Estimates from a network trained on simulations for possibly hypothetical materials:

| Compound | Symmetry | System | Method | Remark | Result |
|---|---|---|---|---|---|
| hexagonal Nb$_{2}$AlC(0001)/orthorhombic CuTe(001) stack | - | - | ML-r2SCAN+rVV10 | this method failed a lab check | work of separation (WoS) 2.26 J m⁻² |
| tetragonal potassium barium protactinium oxide KBaPaO$_{4}$ | P4$_{3}$2$_{1}$2 | - | ML-HSE06 | - | ε$_{inf}$ 3.43 |
| SrGeO$_{3}$/LaAlO$_{3}$ heterojunction, coherently strained to (001)-oriented SrTiO$_{3}$ | - | - | an ML model of a dielectric-dependent hybrid+SOC | this method failed a lab check | E$_{c}$(second layer) - E$_{c}$(first layer) 3.24 eV |
| Ga7AlSb8 | F-43m | La on Al's site | ML-HSE06 | further charges may be stable | (0/+1) charge transition level above the VBM 0.01 eV |